Surrogate-model predictions

Calculations on NaLuS2(10-14) with a Zr3Te(110) overlayer with ML-estimated r²SCAN+rVV10 (remark: this method failed a lab check: work of separation) yield a work of separation of 1.42 J/m².
With ML-estimated r²SCAN+rVV10, we obtain for LuPd(100) with a TaC(100) overlayer a work of separation of 2.78 J/m².
With ML-estimated r²SCAN+rVV10, we obtain for Cu2SiSe3(010) with a Rh(100) overlayer (remark: this method failed a lab check: work of separation) a work of separation of 3.05 J/m².
Calculations on the Ga(010)/rock salt-type HfC(001) interface with ML-estimated r²SCAN+rVV10 (remark: this method has passed no lab check, and failed one on pairs that react) yield a work of separation of 2 J/m².
Calculations on the Y(0001)/CuAl2-type Ta2B(101) interface with ML-estimated r²SCAN+rVV10 (remark: this method has passed no lab check, and failed one on pairs that react) yield a work of separation of 3.26 J/m².
Calculations on hexagonal MoTe2(0001) with a Ti2O(10-10) overlayer with ML-estimated r²SCAN+rVV10 (remark: this method failed a lab check: work of separation) yield a work of separation of 1.8 J/m².
With ML-estimated r²SCAN+rVV10, we obtain for RuSi(100) with a NdPdBi(100) overlayer a work of separation of 2.65 J/m².
Calculations on WN(0001) with a ZrB12(111) overlayer with ML-estimated r²SCAN+rVV10 yield a work of separation of 6.84 J/m².
Calculations on Bi2SiO5(100) with a Cs(100) overlayer with ML-estimated r²SCAN+rVV10 (remark: this method failed a lab check: work of separation) yield a work of separation of 0.66 J/m².
Calculations on RbI(100) with a hexagonal BN(0001) overlayer with ML-estimated r²SCAN+rVV10 yield a work of separation of 0.25 J/m².
Calculations on BaMoO4(001) with a PtIn2(111) overlayer with ML-estimated r²SCAN+rVV10 (remark: this method failed a lab check: work of separation) yield a work of separation of 0.6 J/m².
Calculations on tetragonal GeO2(100) with a SrHCl(001) overlayer with ML-estimated r²SCAN+rVV10 yield a work of separation of 0.27 J/m².
Calculations on PtGe2(110) with a Sr(10-10) overlayer with ML-estimated r²SCAN+rVV10 yield a work of separation of 1.93 J/m².
With ML-estimated r²SCAN+rVV10, we obtain for MgGeAs2(110) with a ZrNi3(10-10) overlayer (remark: this method failed a lab check: work of separation) a work of separation of 2.75 J/m².
Calculations on B6P(10-11) with a hexagonal La(0001) overlayer with ML-estimated r²SCAN+rVV10 (remark: this method failed a lab check: work of separation) yield a work of separation of 3.59 J/m².
Calculations on PbZrO3(011) with a CrB(010) overlayer with ML-estimated r²SCAN+rVV10 (remark: this method failed a lab check: work of separation) yield a work of separation of 1.67 J/m².
Calculations on NbGa3(101) with an Ir(110) overlayer with ML-estimated r²SCAN+rVV10 yield a work of separation of 4.7 J/m².
With ML-estimated r²SCAN+rVV10, we obtain for Cd(10-10) with a SrPd5(10-10) overlayer a work of separation of 3.08 J/m².
Calculations on Fe2B(101) with a Pt2Si(100) overlayer with ML-estimated r²SCAN+rVV10 yield a work of separation of 3.55 J/m².
With ML-estimated r²SCAN+rVV10, we obtain for Ge(100) with a Bi2In4S9(100) overlayer a work of separation of 0.66 J/m².
With ML-estimated r²SCAN+rVV10, we obtain for Ba2In2O5(100) with a CdSnAs2(100) overlayer a work of separation of 2.06 J/m².
Calculations on Ge(111) with a Co2FeSi(111) overlayer with ML-estimated r²SCAN+rVV10 (remark: this method failed a lab check: work of separation) yield a work of separation of 3.34 J/m².
Calculations on PtCoO2(01-12) with a Zr2InN(10-10) overlayer with ML-estimated r²SCAN+rVV10 yield a work of separation of 2.28 J/m².
Calculations on the Pt3Sn(111)/SiO2(110) (rutile type) interface with ML-estimated r²SCAN+rVV10 (remark: this method failed a lab check: a work of adhesion's change between two substrates) yield a work of separation of 0.63 J/m².
With ML-estimated r²SCAN+rVV10, we obtain for CdTe(111)B with a HfW2(111) overlayer (remark: this method failed a lab check: work of separation) a work of separation of 2.61 J/m².
With ML-estimated r²SCAN+rVV10, we obtain for Cu2CdGeSe4(001) with a SrMg2Sb2(0001) overlayer a work of separation of 0.71 J/m².
Calculations on Ti3AlC2(0001) with a Be(0001) overlayer with ML-estimated r²SCAN+rVV10 yield a work of separation of 4.39 J/m².
With ML-estimated r²SCAN+rVV10, we obtain for Au(100) with a NdMg2(111) overlayer a work of separation of 2.97 J/m².
Calculations on AlAs(110) with a LaRu2(100) overlayer with ML-estimated r²SCAN+rVV10 (remark: this method failed a lab check: work of separation) yield a work of separation of 2.02 J/m².
With ML-estimated r²SCAN+rVV10, we obtain for Im-3m Nb(111) on Pnma Ir2Si(001) a work of separation of 5.31 J/m².
Calculations on the Ca(001)/Mo-terminated cubic perovskite-type SrMoO3(001) interface with ML-estimated r²SCAN+rVV10 (remark: this method has passed no lab check, and failed one on pairs that react) yield a work of separation of 1.76 J/m².
With ML-estimated r²SCAN+rVV10, we obtain for P4/mmm MnIr(110) on Fd-3m Si(110) (remark: this method failed a lab check: work of separation) a work of separation of 4 J/m².